ML-r²SCAN+rVV10 predicts that Cd3O(SO4)2(210) (C2/c) has a surface energy of 0.7 J/m².